A fitted model's guesses for possibly hypothetical materials

Within ML-r2SCAN meta-GGA, the (0001) surface of HfZrCo (space group R32) is found to have a surface energy of 1.94 J/m². The (101) surface of Na3Be4CdOF11 (space group Pm) was studied in ML-r²SCAN+rVV10, where its surface energy equals 0.61 J/m². Within ML-r2SCAN meta-GGA, the (110) surface of Co15Ni2SbRh6 (space group I4) is found to have a surface energy of 2.13 J/m². The (001) surface of Ac3ScAl2S9 (space group P21/m) was studied in ML-r²SCAN+D4, where its surface energy equals 0.72 J/m². Within ML-r²SCAN+rVV10, the (100) surface of Cu2Ge3As2Te2 (space group Cmc21) is found to have a surface energy of 0.50 J/m². Within ML-r2SCAN meta-GGA, the (11-21) surface of AlYO3 (space group P63cm) is found to have a surface energy of 1.07 J/m². Within ML-r2SCAN meta-GGA, the (101) surface of Nb3Rh2Pd (space group P4/mmm) is found to have a surface energy of 2.37 J/m². Within ML-r2SCAN meta-GGA, the (211) surface of Rh3Cu (space group Pm-3m) is found to have a surface energy of 2.25 J/m². The (14-50) surface of PdRhSe3 (space group R-3) was studied in ML-r²SCAN+D4, where its surface energy equals 0.70 J/m². The (010) surface of WReS3Cl (space group P-1) was studied in ML-r²SCAN+rVV10, where its surface energy equals 0.38 J/m². The (40-3) surface of NaSc3Te5 (space group C2/m) was studied in ML-r2SCAN meta-GGA, where its surface energy equals 0.35 J/m². Within ML-r²SCAN+U+rVV10, the (20-1) surface of Rb3Mn3CoPbBr13 (space group P21) is found to have a surface energy of 0.26 J/m².